{"compound": "Al0.5Ga0.5As0.625P0.375/In0.875Al0.125As0.625P0.375 on InP(001)", "method": "ML-HSE06 + spin-orbit coupling", "remark": "this method failed a lab check", "VBM of Al0.5Ga0.5As0.625P0.375 relative to In0.875Al0.125As0.625P0.375 [eV]": 0.0}
{"compound": "junction between Al0.25In0.75As and Ga0.0625Al0.9375Sb, pseudomorphic on Hg0.5Cd0.5Te(001)", "method": "ML-HSE06 + spin-orbit coupling", "remark": "this method failed a lab check", "VBM of In0.75Al0.25As relative to Al0.9375Ga0.0625Sb [eV]": -0.1}
{"compound": "junction between Zn0.125Cd0.875S0.125Se0.875 and GaSb0.125As0.875, pseudomorphic on InP(110)", "method": "ML-HSE06 + spin-orbit coupling", "remark": "this method failed a lab check", "VBM of Zn0.125Cd0.875S0.125Se0.875 relative to GaAs0.875Sb0.125 [eV]": -1.0}
{"compound": "junction between Al0.4375In0.5625As and GaSb0.375As0.625, pseudomorphic on GaAs0.5625Sb0.4375(001)", "method": "ML-HSE06 + spin-orbit coupling", "remark": "this method failed a lab check", "VBM of In0.5625Al0.4375As relative to GaAs0.625Sb0.375 [eV]": -0.6}